Ag3Cu8Zr(11-20) surface (R3m); ML-RPBE; adsorption energy of atomic hydrogen at the GGA-RPBE level: -0.36 eV
amorphous Si50Ta32La10Ti8 oxide; ML-HSE06 hybrid DFT (remark: a learned potential made the glass); predicted bandgap with tail states: 4.89 eV